Surrogate-model predictions

Task: estimate the surrogate HSE06 result for Ga on O's site next to Sc on Zr's site in monoclinic ZrO2 (remark: shallow levels aren't counted).
Answer: position of the +4/+2 level above the VBM 2.31 eV

Q: What does ML-predicted HSE06 give for a missing C atom next to a K interstitial in 3C-SiC (space group F-43m)?
A: The Fermi-level-dependent binding energy at the conduction band's bottom is 1.47 eV.

Task: estimate the estimated HSE06 result for an Al_Cd substitution paired with F substituting for Te in zinc-blende CdTe (remark: shallow levels aren't counted).
Answer: +2/0 ionization level above the VBM 1.12 eV

Q: What does ML-estimated HSE06 give for Cd on Si's site next to Hf on Si's site in β-Si3N4 (remark: shallow levels aren't counted)?
A: The -1/-2 transition level relative to the CBM (downward) is 4.06 eV.